Estimated by a model fitted to DFT

At the ML-r²SCAN+rVV10 level, a film of NbAs(101) (I41md) on W(100) (Im-3m) shows a work per unit area to separate the interface into two free surfaces of 4.3 J m-2.
At the ML-r²SCAN+rVV10 level, a film of SrHfO3(010) (Pnma) on VFeSb(100) (F-43m) shows a work per unit area to separate the interface into two free surfaces of 1.8 J m-2.
According to ML-r²SCAN+rVV10, a film of Cu(111) (Fm-3m) on Ir3Ge7(100) (Im-3m) has a work per unit area to separate the interface into two free surfaces of 2.4 J m-2.
At the ML-r²SCAN+rVV10 level, a film of Co(10-11) (P63/mmc) on Sc2C(0001) (P-3m1) shows a work per unit area to separate the interface into two free surfaces of 3.5 J m-2.
At the ML-r²SCAN+rVV10 level, Mo(110) on TiAl-ended Ti3AlC(001) (antiperovskite structure) (remark: this method has passed no lab check, and failed one on pairs that react) shows a reversible work per unit area to separate the interface into two free surfaces of 3.9 J m-2.
At the ML-r²SCAN+rVV10 level, a film of SnO2(101) (P42/mnm) on As2SO6(001) (P21212) shows a work per unit area to separate the interface into two free surfaces of 0.7 J m-2.
At the ML-r²SCAN+rVV10 level, a film of ZrO2(100) (Pca21) on B(01-12) (R-3m) shows a work per unit area to separate the interface into two free surfaces of 2.9 J m-2.
At the ML-r²SCAN+rVV10 level, a film of Co(110) (Fm-3m) on HfSiS(001) (P4/nmm) shows a work per unit area to separate the interface into two free surfaces of 1.7 J m-2.
At the ML-r²SCAN+rVV10 level, a film of CoPt(101) (P4/mmm) on WB(001) (I41/amd) shows a work per unit area to separate the interface into two free surfaces of 4.4 J m-2.
According to ML-r²SCAN+rVV10, a film of NbPd3(101) (I4/mmm) on SrPd5(10-10) (P6/mmm) has a work per unit area to separate the interface into two free surfaces of 5 J m-2.
According to ML-r²SCAN+rVV10, a film of BaI2(001) (Pnma) on Al4CO4(110) (Cmc21) has a work per unit area to separate the interface into two free surfaces of 0.6 J m-2.
At the ML-r²SCAN+rVV10 level, a film of SrHg(100) (Pm-3m) on CdSnAs2(100) (I-42d) (remark: this method failed a lab check: work of separation) shows a work per unit area to separate the interface into two free surfaces of 1.5 J m-2.
According to ML-r²SCAN+rVV10, a film of PtGe(001) (Pnma) on Ag2BaS2(0001) (P-3m1) (remark: this method failed a lab check: work of separation) has a work per unit area to separate the interface into two free surfaces of 1.1 J m-2.
According to ML-r²SCAN+rVV10, Fm-3m AcH2(111) on P-31m Ta2N(0001) has a work per unit area to separate the interface into two free surfaces of 2.5 J m-2.
According to ML-r²SCAN+rVV10, Pm-3m YZn(100) on I4/mcm Mo5Si3(110) has a work per unit area to separate the interface into two free surfaces of 3.4 J m-2.
At the ML-r²SCAN+rVV10 level, a film of Fe(100) (Im-3m) on LiTl(110) (Pm-3m) shows a work per unit area to separate the interface into two free surfaces of 2.5 J m-2.
According to ML-r²SCAN+rVV10, a film of K2UO4(001) (I4/mmm) on Sr2TiO4(001) (I4/mmm) has a work per unit area to separate the interface into two free surfaces of 0.4 J m-2.
At the ML-r²SCAN+rVV10 level, a film of ZrMo2(100) (Fd-3m) on SmSF(001) (P4/nmm) (remark: this method failed a lab check: work of separation) shows a work per unit area to separate the interface into two free surfaces of 2.4 J m-2.
According to ML-r²SCAN+rVV10, a film of NbAs(101) (I41md) on SrMg(110) (Pm-3m) has a work per unit area to separate the interface into two free surfaces of 2.2 J m-2.
According to ML-r²SCAN+rVV10, a film of ThIr5(0001) (P6/mmm) on NdHg(111) (Pm-3m) has a work per unit area to separate the interface into two free surfaces of 4.5 J m-2.
According to ML-r²SCAN+rVV10, a film of Ca2Ta2O7(100) (Fd-3m) on AgYTe2(001) (P-421m) has a work per unit area to separate the interface into two free surfaces of 1.6 J m-2.
According to ML-r²SCAN+rVV10, a film of PrMg2(110) (Fd-3m) on ZrO2(100) (P42/nmc) (remark: this method failed a lab check: work of separation) has a work per unit area to separate the interface into two free surfaces of 1.7 J m-2.
According to ML-r²SCAN+rVV10, a film of Hf2N2S(0001) (P-3m1) on In6WO12(12-3-1) (R-3) has a work per unit area to separate the interface into two free surfaces of 2.5 J m-2.
According to ML-r²SCAN+rVV10, a film of Pd3Sn(111) (Pm-3m) on Na2O(111) (Fm-3m) (remark: this method failed a lab check: work of separation) has a work per unit area to separate the interface into two free surfaces of 0.6 J m-2.
According to ML-r²SCAN+rVV10, a film of Nb3Al2C(110) (P4132) on NbTe4(100) (P4/mcc) has a work per unit area to separate the interface into two free surfaces of 1.7 J m-2.
According to ML-r²SCAN+rVV10, Ni(111) in contact with YTaO4(−111) (M′-fergusonite type) (remark: this method failed a lab check: a work of adhesion's change between two substrates) has a reversible work per unit area to separate the interface into two free surfaces of 1.3 J m-2.
According to ML-r²SCAN+rVV10, F-43m GaAs(110) on F-43m ThNiSn(110) has a work per unit area to separate the interface into two free surfaces of 1.6 J m-2.
At the ML-r²SCAN+rVV10 level, P213 CoSi(111) on R-3m PtTe(0001) shows a work per unit area to separate the interface into two free surfaces of 1.8 J m-2.
According to ML-r²SCAN+rVV10, Fm-3m Co2MnGe(111) on P63/mmc WB2(0001) has a work per unit area to separate the interface into two free surfaces of 5.2 J m-2.
At the ML-r²SCAN+rVV10 level, Pnma Ru2Si(010) on Pm-3m Ba3SnO(110) shows a work per unit area to separate the interface into two free surfaces of 1.4 J m-2.
At the ML-r²SCAN+rVV10 level, a film of Bi4Se3(0001) (R-3m) on TiW(100) (Fd-3m) [bcc (100)] shows a work per unit area to separate the interface into two free surfaces of 3 J m-2.
At the ML-r²SCAN+rVV10 level, a film of AlTi4N3(0001) (P63/mmc) on NiSi2(111) (Fm-3m) shows a work per unit area to separate the interface into two free surfaces of 4.2 J m-2.